ML-DFT-r2SCAN gives FeCrSi (010) (Cmmm, no. 65) a work function Φ of 4.5 eV.
ML-DFT-r2SCAN predicts that Cr5TeSe5 (100) (C2/m, no. 12) has a work function Φ of 4.8 eV.